# ML estimates for known or invented materials

With ML-r2SCAN, we obtain for Na₃Ta₃O₆(LaO₃)₂ (P-62m) (300 K) an isochoric volumetric heat capacity of 2.47 MJ/(m³ K). Calculations on Ti₂MgC (R-3m) with ML-r2SCAN yield a bulk-to-shear modulus ratio of 1.75. Calculations on a neutral Se vacancy in LaSeF (P4/nmm) (Se-rich) with ML-r2SCAN yield a ΔEf without atomic relaxation of 4.16 eV. With ML-r2SCAN, we obtain for RhPIn₄ (P4/mmm) a mean imaginary dielectric constant ε₂ due to interband transitions at wavelengths of 800 to 2500 nm of 22.1.